The room-temperature ML-estimated bandgap of Al0.68In0.32N is 3.78 eV.
ML-estimated bandgap of CuGa0.49Cr0.51O2 at 300 K: 2.90 electron volts
Typical ML-estimated band-gap energy of lanthanum sesquichloride (La$_{2}$Cl$_{3}$): 1.3 eV
Subject: CuSnS2 ML-estimated band gap
Hi, the value is 0.74 electron volts.
Hint: CeInO$_{3}$ has an ML-estimated band gap of 2.8 electron-volts.
The room-temperature ML-estimated energy gap for Cs$_{2}$PdSe$_{2}$ is approximately 1.8 eV.
Exercise 4. Use the fact that the ML-estimated forbidden gap of Sc2Zn0.9Fe0.1Se4 is 1.25 eV.
For Zn$_{4.16}$GaSn$_{0.84}$O$_{7}$, the room-temperature ML-estimated fundamental gap is 2.58 electronvolts.